Surrogate-model predictions

NbAs(001) [I4₁md]/Cu₂ZnGeSe₄(001) [I4̄2m] interface | ML-r2SCAN+rVV10 (remark: this method failed a lab check: work of separation) | separation work 2.25 J/m2
Pm-3m NiAl(110) on Pnma Ir2Si(010) | ML-r2SCAN+rVV10 | separation work 3.85 J/m2